To the reader: each result here is what a machine-learned model estimates the named functional would give, not a calculation or measurement. Some random noise has been added.

For a system consisting of the C_Ge substitutional defect at the buried interface of VRh (relaxed from COD 1523175)-covered Ge(111) (remark: an idealized interface), the ML-predicted r²SCAN best-site segregation energy is -0.50 eV.
In the case of the Au_i defect at the boundary between Si(111) and a film of PdGe (remark: an idealized interface), the segregation energy per atom (most stable interface position minus a position inside the semiconductor) from ML-predicted r²SCAN is -2.2 eV.
For reference, the ML-predicted r²SCAN best-site segregation energy (interface minus semiconductor interior) for the Ga (α-gallium)/SiGe(110) heterointerface hosting the Co_i defect (remark: an idealized interface) is -2.8 eV.
The bulk-to-interface segregation energy obtained with ML-predicted r²SCAN for an interstitial S atom in the interfacial region of ScPd3/Si(001) (remark: an idealized interface) is -1.8 eV.
The bulk-to-interface segregation energy obtained with ML-predicted r²SCAN for the Pb (fcc)/SiGe(110) interface with Te on a host lattice site (remark: an idealized interface) is -2.7 eV.
Note that the ML-predicted r²SCAN dopant segregation energy (positive if the dopant prefers the semiconductor interior to every interface site) for one Al atom in place of a host Si atom at the interface of Ni2In3 on Si(001) (remark: an idealized interface) is -0.84 eV.
The ML-predicted r²SCAN prediction for the interface segregation energy of an extra B atom between lattice sites placed at the NiSi-on-SiGe(110) interface (remark: an idealized interface) is -2.8 eV.
At the ML-predicted r²SCAN level, the interfacial dopant segregation energy for a single Hf interstitial at the Si(111) face beneath a layer of Cu (remark: an idealized interface) is -1.2 eV.
ML-predicted r²SCAN | substitutional Ga on the Si site at the YGe/Si(111) interface (remark: an idealized interface) | best-site segregation energy (interface minus semiconductor interior) | -0.78 eV
In this work, the segregation energy (best interface site versus semiconductor bulk, negative values favour pile-up) for one Hf atom in an interstitial position at an interface site in the YPt3/Ge(111) stack (remark: an idealized interface) at the ML-predicted r²SCAN level is -3.8 eV.
[ML-predicted r²SCAN] The interfacial dopant segregation energy for an extra Cl atom between lattice sites at the boundary between SiGe(110) and a film of ScSi (CrB type) (remark: an idealized interface) is -3.9 eV.
Using ML-predicted r²SCAN, we find that the bulk-to-interface segregation energy for a single Al atom replacing Si at the Si(110) face beneath a layer of Ga (α-gallium) (remark: an idealized interface) is -0.71 eV.
Our ML-predicted r²SCAN estimate of the energy of segregation (dopant at the optimal interface site minus dopant in the semiconductor) for an extra Au atom between lattice sites placed at the TiNi2Ga (relaxed from COD 1522461)-on-Si(001) interface (remark: an idealized interface) is -1.7 eV.
The entry for one N atom in place of a host Si atom where Pd meets Si(001) (remark: an idealized interface) records the ML-predicted r²SCAN bulk-to-interface segregation energy as about -2.66 eV.
